Machine-learning estimates, not calculations

Compound & Theory & Remark & Work of separation [J m-2] \\
\hline
Mo$_{3}$B$_{2}$(201) deposited on cubic CdS(100) & ML-estimated r2SCAN+rVV10 & this method failed a lab check: work of separation & 2.31 \\
Cu(110) deposited on ZrNi$_{3}$(0001) & ML-estimated r2SCAN+rVV10 & - & 3.47 \\
LaPb$_{3}$(111) deposited on CdCl$_{2}$(0001) & ML-estimated r2SCAN+rVV10 & this method failed a lab check: work of separation & 0.28 \\
InSe(0001) (P$\bar{6}$m2) deposited on HgF$_{2}$(111) & ML-estimated r2SCAN+rVV10 & - & 0.5 \\
Sr$_{3}$SiO(001) deposited on cubic CdS(110) & ML-estimated r2SCAN+rVV10 & - & 1.56 \\
Fm-3m CoSi2(111) on P63/mmc Ru(10-11) & ML-estimated r2SCAN+rVV10 & - & 4.56 \\
IrGe$_{4}$(10$\bar{1}$0) deposited on Cr$_{5}$B$_{3}$(112) & ML-estimated r2SCAN+rVV10 & - & 4.06 \\
Gd$_{3}$BiO$_{3}$(100) deposited on PbBi$_{2}$S$_{4}$(001) & ML-estimated r2SCAN+rVV10 & - & 1.19 \\
CaO(100) deposited on Ba$_{2}$ZnN$_{2}$(001) & ML-estimated r2SCAN+rVV10 & - & 0.54 \\
PtCoO$_{2}$(0001) deposited on LiGa(111) & ML-estimated r2SCAN+rVV10 & - & 4.1 \\
Cu$_{3}$Au(110) deposited on ferroelectric orthorhombic HfO$_{2}$(210) & ML-estimated r2SCAN+rVV10 & this method failed a lab check: work of separation & 1.35 \\
Pm-3m YbHg(110) on P63mc CdSe(11-20) & ML-estimated r2SCAN+rVV10 & this method failed a lab check: work of separation & 1.39 \\